Rough figures, taken from calculations and perturbed at random.

For the LaScO3–YLuO3 heterointerface grown on LaScO3(001), the valence band offset ΔE_v (positive if lower in the second layer) expected from approximate dielectric-dependent hybrid with spin–orbit coupling is about -0.32 eV.
We consider In0.5Ga0.5P/Al0.5Ga0.5As on In0.5Ga0.5P(001), for which the approximate HSE06 with spin–orbit coupling valence band offset ΔE_v (positive if lower in the second layer) is -0.2 eV.
If you need the valence band offset ΔE_v (positive if lower in the second layer) for the InP–In0.875Al0.125As0.6875P0.3125 heterointerface grown on InP(110), approximate HSE06 with spin–orbit coupling gives about -0.3 eV.
Applied to the AlGaP (Al content 25%)–GaP heterointerface grown on GaP(001), approximate HSE06 with spin–orbit coupling gives the valence band offset ΔE_v (positive if lower in the second layer) as about -0.2 eV.
What does approximate HSE06 with spin–orbit coupling give for the valence band offset ΔE_v (positive if lower in the second layer) of the InAlAs (In content 68.75%)–In0.4375Al0.4375Ga0.125As heterointerface grown on InP(001)? 0.10 eV.
The approximate HSE06 with spin–orbit coupling result for the valence band offset ΔE_v (positive if lower in the second layer) of the Zn0.5Cd0.5S0.25Se0.75–Zn0.5Mg0.5S0.3125Se0.6875 heterointerface grown on ZnSe0.75Te0.25(110) is about 0.8 eV.
Here the valence band offset ΔE_v (positive if lower in the second layer) for the AlGaAs (Al content 50%)–AlGaAs (Al content 6.25%) heterointerface grown on GaAs(001) is given by approximate HSE06 with spin–orbit coupling as about -0.50 eV.
The approximate HSE06 with spin–orbit coupling data give the valence band offset ΔE_v (positive if lower in the second layer) for In0.875Ga0.125As0.8125Sb0.1875/Al0.625Ga0.375Sb on Al0.625Ga0.375Sb(001) as -0.31 eV.
What does approximate HSE06 with spin–orbit coupling give for the valence band offset ΔE_v (positive if lower in the second layer) of the In0.5625Al0.1875Ga0.25As–InP heterointerface grown on InP(110)? about 0.42 eV.
Property: valence band offset ΔE_v (positive if lower in the second layer); system: the InGaP (In content 43.75%)–AlGaAs (Al content 37.5%) heterointerface grown on GaAs(001); approximate HSE06 with spin–orbit coupling value: about -0.2 eV.
The entry for the CdMgS (Cd content 31.25%)–ZnSSe (Se content 87.5%) heterointerface grown on Zn0.25Mg0.75S(001) records the approximate HSE06 with spin–orbit coupling valence band offset ΔE_v (positive if lower in the second layer) as -1.07 eV.
The approximate HSE06 with spin–orbit coupling valence band offset ΔE_v (positive if lower in the second layer) for the GaAsSb (Sb content 18.75%)–AlAs heterointerface grown on GaAs(001) is 0.88 eV.
Going by approximate dielectric-dependent hybrid with spin–orbit coupling, the valence band offset ΔE_v (positive if lower in the second layer) for the YGaO3–Na0.5Ag0.5SbO3 heterointerface grown on Na0.5Ag0.5SbO3(001) should be about -0.91 eV.
The valence band offset ΔE_v (positive if lower in the second layer) for the Al0.5Ga0.5As0.0625Sb0.9375–GaSb heterointerface grown on Al0.8125Ga0.1875Sb(001), according to approximate HSE06 with spin–orbit coupling, is -0.3 eV.
Approximate HSE06 with spin–orbit coupling puts the valence band offset ΔE_v (positive if lower in the second layer) for the InAlP (In content 6.25%)–GaAsP (P content 87.5%) heterointerface grown on In0.0625Al0.9375P(001) at about -0.82 eV.
